Values estimated by a neural network for real and hypothetical materials

Crystal & Symmetry & Case & Method & Remark & Result \\
\hline
amorphous (SiO₂)₀.₇₂₆(Sc₂O₃)₀.₂₇₄ & - & - & ML-r2SCAN & a learned potential made the glass & per-atom formation energy -3.2 eV/atom \\
AgSbO3 & R-3 & (0001) surface, from the bulk band edges & ML-r2SCAN & - & IP 5.6 eV \\
Ag₂ZrI₂Cl₄ & P2/c, no. 13 & - & ML-r²SCAN+rVV10 & - & formation energy from the elements -1.2 eV/atom \\
Rb₆Zr₃Sc₂S₁₂ & Fd-3m, no. 227 & - & ML-HSE06 & - & electronic dielectric constant 5.1 \\
Mg₂Si(110) [Fm-3m] deposited on AlP(110) [F-43m], coincidence cell 2 & - & - & ML-r²SCAN+rVV10 with HSE06 band edges & - & hole barrier from the film into the substrate 1.4 eV \\
Al0.5Ga0.5As0.875Sb0.125/InP on Si0.75Ge0.25(001) & - & - & ML-HSE06 + spin-orbit coupling & this method failed a lab check & hole barrier from the first layer into the second layer 0.3 eV \\
beryllium dichloride & Ibam, no. 72 & Ga-on-Be substitution & ML-r²SCAN+rVV10 with HSE06 band edges & further charges may be stable & ε(0/-) − E_v 4.2 eV \\
lanthanum metal & P6₃/mmc, no. 194 & vanadium dissolved at low concentration & ML-r2SCAN & - & dissolution energy from the elemental solute 1.0 eV \\
Cu2CdGeSe4 & I-42m & interstitial H & ML-HSE06 & further charges may be stable & ε(+/0) − E_v 0.8 eV \\
CoC₆H₂O₄P₂·4H₂O & P-1, no. 2 & - & ML-r²SCAN+rVV10 & - & B_0 28 GPa \\
(211)-oriented Fe₅Al₂Ge surface & I4/mmm, no. 139 & - & ML-r2SCAN & - & workfunction 4.3 eV \\
glassy 80.2TiO$_2$-18.3ZrO$_2$-1.5Al$_2$O$_3$ (mol%) & - & - & ML-r²SCAN+rVV10 & a learned potential made the glass & energy of formation ΔE_f -3.4 eV/atom \\
LaAlO₃–LaSc₀.₅Ga₀.₅O₃ heterointerface, coherently strained to (001)-oriented Sr₀.₅Pb₀.₅TiO₃ & - & - & an ML model of a dielectric-dependent hybrid + spin-orbit coupling & this method failed a lab check & electron barrier from the first layer into the second layer 1.1 eV \\
AlSb₀.₅₆₂₅As₀.₄₃₇₅–Cd₀.₈₁₂₅Hg₀.₁₈₇₅Se heterointerface, coherently strained to (001)-oriented InP & - & - & ML-HSE06 + spin-orbit coupling & this method failed a lab check & hole barrier from the first layer into the second layer 0.7 eV \\
(010)-oriented BaNi₂SiTe₄ surface & I222, no. 23 & - & ML-r²SCAN+rVV10 & - & IP 4.7 eV \\
(010)-oriented InY₃O₆ surface & P-1, no. 2 & from the bulk band edges & ML-r2SCAN & - & IP 5.8 eV \\
SrCaSi & Pnma, no. 62 & La-on-Sr substitution & ML-HSE06 & further charges may be stable & ε(+/0) − E_v 0.9 eV \\
(10-10)-oriented YAu₂Ga₃ surface & P6/mmm, no. 191 & - & ML-r2SCAN & - & meta-GGA (r2SCAN) adsorption energy for *O -1.7 eV \\
amorphous (ZrO₂)₀.₇₇₇(SiO₂)₀.₁₆(La₂O₃)₀.₀₆₄ & - & - & ML-r²SCAN+rVV10 & a learned potential made the glass & energy of formation ΔE_f -3.6 eV/atom \\
Pa₂HfO₇ & R-3m, no. 166 & - & ML-r²SCAN+U & without LO-TO splitting & top zone-centre optical mode 721 cm-1 \\
Ca₃HgZnP₂Se₂ & R3m, no. 160 & - & ML-r2SCAN & - & r2SCAN electronic dielectric constant 8.0 \\
Ca2NiGa3 & Cm & (20-1) surface & an ML model of the study of adsorption in HSE06 (starting from r²SCAN's structures) & - & E_ads of CO (HSE06) -1.5 eV \\
CuBeSe₂ & I-42d, no. 122 & neutral vacancy on the Se sublattice, Se-rich & ML-r²SCAN+rVV10 & - & ΔE_f 1.8 eV \\
amorphous Ga₈As₂₈Te₃₀S₃₄ (at.%) & - & - & an ML model of a learned potential & - & specific mass 4.3 g/cm3 \\